ML estimates for real and hypothetical materials:

With an ML model of the study of adsorption in HSE06 (starting from r2SCAN+rVV10's structures), we obtain for the (01-18) surface of Ba2ScTaSe6 in R-3m a ΔE_ads(CO) at the HSE06 level of -0.43 eV. With ML-DFT (r2SCAN), we obtain for a (10-14)-oriented surface of rhombohedral NdCoBi4 in R-3m, No. 166 a ΔE_H* (r2SCAN) of -0.04 eV. With ML-BEEF-vdW, on RPBE's structures, we obtain for a (0001)-oriented surface of trigonal AlVGeC in P-3m1, No. 164 an OH adsorption energy (BEEF-vdW) of -1.26 eV. With an ML model of the study of adsorption in HSE06+D4 (starting from r2SCAN+rVV10's structures), we obtain for the (001) surface of SrRuO4 in P21/c a S adsorption energy (HSE06+D4) of 0.55 eV. With an ML model of the study of adsorption in HSE06 (starting from r2SCAN's structures), we obtain for a (010)-oriented surface of orthorhombic ordered Sc0.8Al0.2N in Immm, No. 71 a ΔE_ads(CO) at the HSE06 level of -1.09 eV. With ML-RPBE, we obtain for a (20-1)-oriented surface of monoclinic Cu2Pt2FeZn3 in P21, No. 4 a ΔE_CH3* (RPBE) of 0.90 eV. With ML-RPBE, we obtain for the (021) surface of MnGa2MoO8 in Cmmm a ΔE_CO* (RPBE) of -0.36 eV. With an ML model of the study of adsorption in HSE06+D4 (starting from r2SCAN's structures), we obtain for the (001) surface of FePd2Te6 in C2/m a H adsorption energy (HSE06+D4) of 0.28 eV. Calculations on a (100)-oriented surface of orthorhombic PuTi2C in Cmmm, No. 65 with an ML model of the study of adsorption in HSE06+D4 (starting from r2SCAN's structures) yield a N adsorption energy (HSE06+D4) of -3.00 eV. Calculations on a (20-1)-oriented surface of monoclinic Ti8C4N3 in C2/m, No. 12 with ML-BEEF-vdW, on RPBE's structures yield a ΔE_ads of H* (DFT, BEEF-vdW) of -0.64 eV. With ML-DFT (r2SCAN), we obtain for the (31-1) surface of Zr3Sc2TiAu6 in C2/m a r2SCAN-calculated adsorption energy E_ads for H2O of -1.04 eV. Calculations on the (010) surface of Ru2FeAg in Cmcm with ML-RPBE yield an energy of oxygen adsorption with the revised Perdew–Burke–Ernzerhof (RPBE) functional of 1.55 eV. Calculations on a (010)-oriented surface of orthorhombic zinc sulphide in Immm, No. 71 with an ML model of the study of adsorption in HSE06+D4 (starting from r2SCAN's structures) yield a S adsorption energy (HSE06+D4) of 0.91 eV. Calculations on the (110) surface of Ta8Te4Ru2W5 in P4/mmm with ML-RPBE yield a ΔE_CO* (RPBE) of -1.81 eV. With ML-RPBE, we obtain for the (0001) surface of BaFe5Ge3 in P-3 an energy of hydrogen adsorption with the revised Perdew–Burke–Ernzerhof (RPBE) functional of -0.41 eV. Calculations on a (001)-oriented surface of monoclinic TiCr4As3O in C2/m, No. 12 with ML-RPBE yield an energy of oxygen adsorption with the revised Perdew–Burke–Ernzerhof (RPBE) functional of 0.05 eV.